ML-r2SCAN and r2SCAN+rVV10 predicts that germanium monosulfide [R3m] has a high-frequency dielectric constant of 19.

ML-r2SCAN gives LaMgInTe3 [Cmcm] a high-frequency dielectric constant ε_∞ (r2SCAN) of 8.

ML-HSE06 predicts that NiGa2O4 [P-1] has a high-frequency dielectric constant of 3.9.

ML-HSE06 predicts that SnSiS3 [Cm] has a high-frequency dielectric constant of 6.3.

ML-r2SCAN gives KBaBiTeO6 [R3] a high-frequency dielectric constant of 4.8.

ML-HSE06 predicts that Cd2ZrO4 [C2/m] has a high-frequency dielectric constant of 4.0.

ML-r2SCAN predicts that RbCuU2V2Br12 [Pc] has a high-frequency dielectric constant ε_∞ (r2SCAN) of 4.0.

ML-HSE06 predicts that Na5Li5Zn2Cl14 [I4/m] has a high-frequency dielectric constant of 2.6.

ML-r2SCAN+U and HSE06 gives potassium hexachloromanganate(IV) [Fm-3m] a high-frequency dielectric constant of 3.4.

ML-r2SCAN predicts that Cs2YScP8O24 [P2_1] has a high-frequency dielectric constant of 2.5.

ML-HSE06 predicts that K2PbIn2O6 [Cmcm] has a high-frequency dielectric constant of 3.5.

ML-HSE06 predicts that samarium chromate(V) [I4_122] has a high-frequency dielectric constant of 4.0.